# Surrogate-model predictions for real and hypothetical materials

| Formula | Symmetry | Case | Functional | Remark | Formation energy with Fermi level in mid gap [eV] |
|---|---|---|---|---|---|
| ordered In₀.₅Al₀.₅P | R3m | phosphorus on the aluminum site, at the chemical potential limit most favorable to the defect | ML-r2SCAN with HSE06 band edges | further charges may be stable | 1.91 |